Surrogate-model predictions.

ML-r²SCAN gives Au6Ag2Zn3Mg10Y3 (space group P4/mmm, tetragonal) an AU of 1.4.
ML-r²SCAN predicts that AlVHf2 (space group P4/mmm, tetragonal) has an AU of 1.0.
ML-r²SCAN gives NiGa4Mn3 (space group Pnma, orthorhombic) an AU of 0.4.
ML-r²SCAN predicts that Sc2Mn2Ge2C (space group C2/m) has an AU of 0.5.
ML-r²SCAN predicts that Pt6VSc (space group P4/mmm, tetragonal) has an AU of 0.26.
ML-r²SCAN predicts that Fe25Ni2Mo2 (space group C2) has an AU of 0.5.
ML-r²SCAN gives RbSiB3O7 (space group Pna21) an AU of 2.5.
ML-r²SCAN gives In2AuNi (space group P-3m1, trigonal) an AU of 2.1.
ML-r²SCAN predicts that Ta3GeN (space group Cmcm, orthorhombic) has an AU of 0.8.
ML-r²SCAN predicts that Cr2MgAgO8 (space group C2/m, monoclinic) has an AU of 1.3.
ML-r2SCAN+U predicts that Sr6O11F (space group C2, monoclinic) has an AU of 0.28.
ML-r²SCAN predicts that TiMn6SnPt3W7 (space group F-43m) has an AU of 0.13.
ML-r²SCAN gives Ru2Sc6OTe3 (space group C2/m, monoclinic) an AU of 0.5.
ML-r²SCAN gives Ga7C3 (space group Pnma, orthorhombic) an AU of 0.7.
ML-r²SCAN gives Ni2CoFeB2 (space group Cmme, orthorhombic) an AU of 0.5.
ML-r²SCAN gives Y2O5Si (space group Cmcm, orthorhombic) an AU of 1.0.
ML-r²SCAN gives Zn2Au4CuMg (space group R-3m, rhombohedral) an AU of 9.
ML-r²SCAN predicts that BaB2S4O16 (space group C2/c) has an AU of 1.5.
ML-r²SCAN predicts that Pt4CuSb2 (space group P4/mmm, tetragonal) has an AU of 1.5.
ML-r²SCAN predicts that PtIn2Mn6 (space group Pm, monoclinic) has an AU of 0.8.
ML-r²SCAN predicts that In3Pd4Ti (space group P4/mmm, tetragonal) has an AU of 2.3.
ML-r²SCAN predicts that Sc8HfZr2 (space group C2/m) has an AU of 1.0.
ML-r²SCAN predicts that PdPtCu (space group P4/nmm) has an AU of 1.3.
ML-r²SCAN gives PtCaSrSi3 (space group Fmmm, orthorhombic) an AU of 0.7.
ML-r²SCAN predicts that Ag2Pt2Ba (space group P4/nmm, tetragonal) has an AU of 0.5.
ML-r2SCAN+rVV10 gives TlLiGe2Te6 (space group Cc, monoclinic) an AU of 1.2.
ML-r²SCAN gives MnBa3N3 (space group P6_3/m, hexagonal) an AU of 0.3.
ML-r²SCAN predicts that AlNiCoSc (space group I4/mmm, tetragonal) has an AU of 0.14.
ML-r²SCAN predicts that La3DyCu3PO8 (space group Pmmm) has an AU of 0.7.
ML-r2SCAN+rVV10 predicts that MgCoSi4Bi4C4 (space group I4mm, tetragonal) has an AU of 7.
ML-r²SCAN gives Sc8Se (space group P-62m, hexagonal) an AU of 0.10.
ML-r²SCAN gives Cr3GeN (space group P4/mbm) an AU of 0.28.